A fitted model's guesses (not first-principles results).

At the ML-HSE06 on a learned potential's paths level, Sb_i migration in SrRuSbO6 (space group P312) (ion charge: 3, path: the easiest) shows a migration barrier of 1.17 eV. At the ML-r²SCAN on a learned potential's paths level, calcium diffusion via vacancies in calcium tin carbide Ca2SnC2 (space group P4/mbm) (path: the easiest) shows a migration barrier of 0.95 eV. According to ML-r²SCAN+rVV10 on a learned potential's paths, Mg migration by the vacancy mechanism in Mg3ZnTeSe3 (space group P3m1) (charge: 3, path: the easiest) has a migration barrier of 0.78 eV. According to ML-r²SCAN on a learned potential's paths, nitrogen diffusion via vacancies in rubidium rhenium nitride RbReN2 (space group Fd-3m) (path: the easiest) has a migration barrier of 1.66 eV. At the ML-r²SCAN+U on a learned potential's paths level, O_i migration in LaSbO3 (space group P2_1/c) (ion charge: -2, path: the easiest) shows a migration barrier of 0.77 eV. At the ML-HSE06 on a learned potential's paths level, Se migration by the interstitial mechanism in Er2TeSe2 (space group Immm) (path: the easiest) shows a migration barrier of 0.59 eV. According to ML-HSE06 on a learned potential's paths, oxygen diffusion via vacancies in calcium titanium oxide Ca3TiO5 (space group P1) (ion charge: -2, path: the easiest) has a migration barrier of 0.69 eV. According to ML-HSE06 on a learned potential's paths, calcium diffusion via vacancies in calcium titanium oxide Ca2TiO4 (space group I4/mmm) (ion charge: 2, path: the easiest) has a migration barrier of 1.07 eV.